ML-r2SCAN+rVV10 gives C10H8P2S2 [P21/c] an effective mass (holes) of 4.4 m_0.

ML-r²SCAN gives LaInTeO6 [P312] an effective mass (holes) of 5.0 m_0.

ML-r2SCAN+U predicts that monoclinic Fe3 Hg1 Mn3 O12 Zn1 [Cm, #8] has an effective mass (holes) of 3.02 m_0.

ML-r2SCAN+rVV10 predicts that Ba4OSe3 [Pmm2] has an effective mass (holes) of 1.08 m_0.

ML-r2SCAN+U predicts that triclinic H4 O24 P6 Sr7 [P1̄, #2] has an effective mass (holes) of 19.7 m_0.

ML-r²SCAN gives triclinic Mg1 O24 Pb3 Si8 Zn4 [P1̄, #2] an effective mass (holes) of 5.8 m_0.

ML-r2SCAN+rVV10 gives orthorhombic Ba2 O6 Sr1 Te1 [Cmc2₁, #36] an effective mass (holes) of 4.9 m_0.

ML-r2SCAN+U gives Na3LiMn2V8O24 [C2/m] an effective mass (holes) of 11.8 m_0.

ML-r²SCAN gives triclinic As2 Dy3 S18 Sc11 [P1, #1] an effective mass (holes) of 0.92 m_0.

ML-r²SCAN gives orthorhombic As2 Ca3 Pd1 [Pnma, #62] an effective mass (holes) of 0.42 m_0.

ML-r²SCAN gives Ca3TiTeOs2O13 [P-1] an effective mass (holes) of 6.3 m_0.

ML-r2SCAN+rVV10 gives RbThS3 [C2/m] an effective mass (holes) of 2.47 m_0.

ML-r²SCAN gives orthorhombic F3 H1 K2 Mg1 [Immm, #71] an effective mass (holes) of 2.52 m_0.

ML-r2SCAN+rVV10 gives monoclinic Cu1 I1 Si2 [P2₁/c, #14] an effective mass (holes) of 0.61 m_0.

ML-r2SCAN+U gives tetragonal Hf2 Ni1 O6 [P4₂/mnm, #136] an effective mass (holes) of 2.05 m_0.

ML-r²SCAN predicts that DySc3(BO3)4 [P-1] has an effective mass (holes) of 3.3 m_0.